Values estimated by a neural network.

ML-r²SCAN gives SrLa2ThN4 [Fmm2] a SOC-corrected formation energy of -1.5 eV per atom.

ML-r²SCAN predicts that Mg11Ni4In9 [P-42m] has a SOC-corrected formation energy of -0.2 eV per atom.

ML-r²SCAN+rVV10 gives CsKPaCl6 [P-31c] a SOC-corrected formation energy of -2.3 eV per atom.

ML-r²SCAN gives Hf6CoAs2 [R-3m] a SOC-corrected formation energy of -0.6 eV per atom.

ML-r²SCAN gives Ti4Co5In [P4/mmm] a SOC-corrected formation energy of -0.3 eV per atom.

ML-r²SCAN gives Ta2AlZn2 [I-4] a SOC-corrected formation energy of -0.1 eV per atom.

ML-r²SCAN predicts that Mo3V3Pd2 [R32] has a SOC-corrected formation energy of -0.1 eV per atom.

ML-r²SCAN+U gives Ac2Co9BiB12O36 [R-3] a SOC-corrected formation energy of -2.2 eV per atom.